orthorhombic BaFe2(P2O7)H2 (100) [Pmmn, #59], from the bulk band edges
functional: ML-r²SCAN+U
ionization energy: 4.65 eV

GdP3N6 [Pca21], (010) surface
functional: ML-DFT (r2SCAN)
ionization energy: 5.46 eV

tetragonal Ca3MgS4 [P4/mmm, #123]
functional: ML-DFT (r2SCAN)
mean electron effective mass: 0.46 m_e

Ge0.9375Si0.0625/Sn0.0625Ge0.9375 heterostructure, coherently strained to (001)-oriented Si
functional: ML-HSE06+SOC
remark: this method failed a lab check
hole barrier from the first layer into the second: -0.21 eV